Approximate values from a learned model for materials that may not exist.

Compound & Space group & System & Method & Percentage contribution of four-phonon processes to the scattering of heat-carrying phonons \\
\hline
monoclinic Li3TmP2S4O4 & No. 3 & evaluated at temperature T = 300 K & ML-r2SCAN & 15.4 \\
orthorhombic YCu3Sc2S6 & No. 62 & evaluated at temperature T = 300 K & ML-r2SCAN+rVV10 & 19.3 \\
monoclinic Ni5CrO12 & No. 12 & evaluated at temperature T = 300 K & ML-r2SCAN+U+rVV10 & 4.27 \\
orthorhombic Ca3AlHO4 & No. 62 & evaluated at temperature T = 300 K & ML-r2SCAN & 11.1 \\
Ga2SiSe & I-42d & at 300 K & ML-r2SCAN+rVV10 & 9.9 \\
orthorhombic Al2SnO4F2 & No. 62 & evaluated at temperature T = 300 K & ML-r2SCAN & 4.02 \\
orthorhombic hafnium sulfate (Hf(SO4)2) & No. 62 & evaluated at temperature T = 300 K & ML-r2SCAN & 31.3 \\
AgZnInS3 & Cm & at 300 K & ML-r2SCAN & 32.7 \\
orthorhombic Mg3NiO4 & No. 65 & evaluated at temperature T = 300 K & ML-r2SCAN+U & 5.79 \\
Ca7Al4SnSb9As & R3m & at 300 K & ML-r2SCAN+rVV10 & 10.9 \\
hexagonal NaCe3Y3MoPS13 & No. 173 & evaluated at temperature T = 300 K & ML-r2SCAN & 5.36 \\
monoclinic Cs2SnS3 & No. 12 & evaluated at temperature T = 300 K & ML-r2SCAN+rVV10 & 23.8 \\
rhombohedral Ba7Ru(BO3)6 & No. 148 & evaluated at temperature T = 300 K & ML-r2SCAN & 12.0 \\
Ca4SnSe5 & I4 & at 300 K & ML-r2SCAN+rVV10 & 16.3 \\
orthorhombic Ca(OH)F & No. 62 & evaluated at temperature T = 300 K & ML-r2SCAN & 19.8 \\
Zn6ZrS8 & Fm-3m & at 300 K & ML-r2SCAN & 15.0 \\
monoclinic LaO2F & No. 9 & evaluated at temperature T = 300 K & ML-r2SCAN & 11.8 \\
NaPtRhO4 & Imma & at 300 K & ML-r2SCAN & 4.94 \\
hexagonal Sr3CaFe2O9 & No. 194 & evaluated at temperature T = 300 K & ML-r2SCAN+U & 20.6 \\
monoclinic CaB2Si2O8 & No. 15 & evaluated at temperature T = 300 K & ML-r2SCAN & 10.9 \\
Al5Te6As3 & R-3m & at 300 K & ML-r2SCAN+rVV10 & 7.8 \\
tetragonal Sr2GdCu2NbO8 & No. 127 & evaluated at temperature T = 300 K & ML-r2SCAN & 11.3 \\
KAl(SO4)2 & P-3m1 & at 300 K & ML-r2SCAN & 24.8 \\
tetragonal CdMnGa4S8 & No. 81 & evaluated at temperature T = 300 K & ML-r2SCAN & 9.0 \\